At the ML-DFT-r2SCAN level, AgGaCr4Se8 (I4_1/amd, #141) (at 300 kelvin) shows an isotope-pure lattice thermal conductivity (LTC) of 5.7 W/(m K).

According to ML-DFT-r2SCAN, Dy4Ni13C4 (Immm, #71) has a formation energy of -0.34 eV atom⁻¹.